These notes report only estimates from a machine-learned model of what the named methods would give, not calculations or measurements. Some random noise has been added.

Modelling a single Pd atom replacing Ge with one B atom in place of a host Ge atom as its nearest neighbour in SiGe, ordered as zinc blende (the real alloy is random) with surrogate HSE06, one finds that the defect-pair binding energy (all species neutral, positive for attraction) is -0.1 eV.
The entry for the nearest-neighbour configuration of the Na-on-Ge substitution and interstitial Ru in SiGe records the surrogate HSE06 binding energy (drop in energy from two distant neutral defects to one neutral pair) as 2.8 eV.
In the case of the S_Ge substitutional defect at the junction of Os and Ge(110) (remark: an idealized interface), the bulk-to-interface segregation energy from surrogate r2SCAN is -2.1 eV.
Surrogate r2SCAN minimum segregation energy (interface minus semiconductor interior, at the most favourable site) for an interface between ScGe (CrB type) and Si(001) containing an interstitial Pt atom (remark: an idealized interface): about -2.07 eV.
Surrogate HSE06 puts the pairing energy (isolated neutral defects minus neutral pair, positive if bound) for the first-neighbour pair formed by Zr on the Zn sublattice and the O monovacancy in crystalline InGaZnO4, with Ga and Zn ordered in rows at -0.4 eV.
Within surrogate r2SCAN+rVV10, the work of separation (relaxed, with the impurity staying on whichever surface gives the lower energy) for Au(111)/Ti-ended Ti2SC(0001) (211 MAX structure) with 9.7 atoms/nm² of O between film and substrate (remark: this method has passed no lab check, and failed one on pairs that react) comes to about 0.4 J/m².
This section concerns an interface between Ca and Si(111) containing P on a host lattice site (remark: an idealized interface), whose dopant segregation energy (best interface site relative to the semiconductor interior, negative if the interface is preferred) in surrogate r2SCAN is about -1.2 eV.
The short answer is that the surrogate HSE06 binding energy (drop in energy from two distant neutral defects to one neutral pair) for a complex of a single Ta atom replacing Si and Mn substituting for Ge at nearest-neighbour separation in SiGe, ordered as zinc blende (the real alloy is random) is about 2.6 eV.
The surrogate HSE06 defect-pair binding energy (all species neutral, positive for attraction) for the nearest-neighbour configuration of W at an interstitial site and Pd at a site normally held by Ge in Ge (Fd-3m) is 1.93 eV.
With surrogate r2SCAN+rVV10, the relaxed work of separation (cost per unit area of detaching the film, with the impurity on the more favourable face) for the In(101)/Mn5Si3-type Ti5Si3(10-10) interface with F at a coverage of 0.45 ML (remark: this method has passed no lab check, and failed one on pairs that react) is 1.0 J/m².
In this work, the binding energy (separated minus paired, all defects neutral) for Fe on the Ge sublattice as a nearest neighbour of Re at a site normally held by Si in SiGe, ordered as zinc blende (the real alloy is random) at the surrogate HSE06 level is 1.3 eV.
We report the surrogate HSE06 binding energy (separated minus paired, all defects neutral) for the H_Si substitutional defect directly beside Ni substituting for Si in SiGe, ordered as zinc blende (the real alloy is random) as 0.59 eV.
The dopant segregation energy (best interface site relative to the semiconductor interior, negative if the interface is preferred) obtained with surrogate r2SCAN for an interface between Er (hcp) and SiGe(001) containing Mg on the Si sublattice (remark: an idealized interface) is -1.91 eV.
For the binding energy of the added interstitial for one Na atom in an interstitial position trapped by the vacancy-dopant cluster S4V in silicon (remark: all defects neutral), the surrogate HSE06 value is 2.61 eV.
If surrogate r2SCAN+rVV10 is used for Zn(0001) bonded to FeB-type HfSi(111) with 1.3e15 atoms/cm² of C in between (remark: this method has passed no lab check, and failed one on pairs that react), the resulting relaxed work of adhesion is 1.01 J/m2.
